Estimated by a model fitted to DFT

ML-estimated HSE06 run on baddeleyite-type HfO2, Nb dopant on a Hf site complexed with Cr at an interstitial site finished: binding energy (positive = bound) for Nb_Hf (q = +1) + Cr_i (q = +3) -> (Nb_Hf–Cr_i) (q = +4) = -0.53 eV